# Estimates from a network trained on simulations for materials that may not exist

(10-11) BeS<sub>2</sub>Zn surface [R3m, rhombohedral] by ML-r2SCAN+rVV10 -> ionization potential 6.41 eV
B<sub>2</sub>BiO<sub>6</sub>Y [P6<sub>3</sub>/mcm, hexagonal] by ML-DFT-r2SCAN -> static dielectric constant 20.6
As<sub>2</sub>O<sub>2</sub>PdRhY<sub>2</sub> [P-4m2, tetragonal] by ML-DFT-r2SCAN -> plasma energy ħω_p 3.64 eV
amorphous Ga45Sn34Ta21 oxide by ML-r2SCAN+rVV10 (remark: a learned potential made the glass) -> formation energy relative to the pure elements -2.15 eV/atom
In0.3125Ga0.6875As/Al0.25Ga0.75P0.5Sb0.5 on In0.75Ga0.25As(001) by ML-HSE06 + SOC (remark: this method failed a lab check) -> electron barrier from the first layer into the second layer 0.73 eV
Ti<sub>3</sub>SiC<sub>2</sub>/3C-SiC(100) interface by ML-DFT-r2SCAN -> γ<sub>int</sub> 0.94 J m-2
Fm-3m NiSi<sub>2</sub>(110)/I4/mcm BaTe<sub>2</sub>(100) stack by ML-r2SCAN+rVV10 with HSE06 band edges (remark: this method failed a lab check) -> barrier height Φ<sub>Bn</sub> 0.98 eV
Cmcm VB(010)/R3m GeTe(11-20) by ML-r2SCAN+rVV10 (remark: this method failed a lab check) -> work of separation W<sub>sep</sub> 3.15 J m-2